Approximate values from a learned model for materials that may not exist (not calculations)

| crystal | method | interface energy [J/m²] |
|---|---|---|
| Ta2Si/CdSe(000-1) interface | ML-r²SCAN | 0.92 |
| Pt2Ge/α-Ga2O3(0001) interface | ML-r²SCAN | 1.28 |
| AuZn/Ga2AsSb(110) interface | ML-r²SCAN | 0.54 |
| In/β-Ga2O3(010) interface | ML-r²SCAN | 1.00 |
| LaH2 on ZnO(000-1) | ML-r²SCAN | -4.60 |
| ZrW2/InAlP2(001) interface | ML-r²SCAN | -0.10 |
| Y5Ge3/O-terminated diamond(110) interface | ML-r²SCAN | -3.70 |
| RhGa/ZnSe(001) interface | ML-r²SCAN | 1.17 |